Estimates for ideal, clean interfaces

P-3m1 Ni2In3(10-10) on P4/mmm TiAl(101) | ML-estimated r²SCAN+rVV10 | interfacial work of separation: 2.8 J/m2
TiAl (101) (P4/mmm)/Cu2ZnSnSe4 (100) (I-4) interface | ML-estimated r²SCAN+rVV10 (remark: this method failed a lab check: work of separation) | interfacial work of separation: 2.1 J/m2
Pm-3m Pd3Sn(111) on Pm-3m LaB6(111) | ML-estimated r²SCAN+rVV10 | interfacial work of separation: 2.5 J/m2
Cmcm Fe3Al2Si4(001) on Fm-3m TiC(100) | ML-estimated r²SCAN+rVV10 | interfacial work of separation: 3.2 J/m2
CaTi2O4 (001) (Cmcm)/Lu2WO6 (001) (P2/c) interface | ML-estimated r²SCAN+rVV10 (remark: this method failed a lab check: work of separation) | interfacial work of separation: 2 J/m2
ZrW2 (111) (Fd-3m)/NaRhO2 (0001) (R-3m) interface | ML-estimated r²SCAN+rVV10 (remark: this method failed a lab check: work of separation) | interfacial work of separation: 2 J/m2
TaNi2 (110) (I4/mmm)/TbHg (111) (Pm-3m) interface | ML-estimated r²SCAN+rVV10 | interfacial work of separation: 3.1 J/m2
Cu (111) (Fm-3m)/MgI2 (0001) (P-3m1) interface | ML-estimated r²SCAN+rVV10 (remark: this method failed a lab check: work of separation) | interfacial work of separation: 0.3 J/m2